{"formula": "Cr2SiO4", "sg": "Fddd", "xc": "ML-hybrid DFT (HSE06)", "high-frequency relative permittivity": 3.7}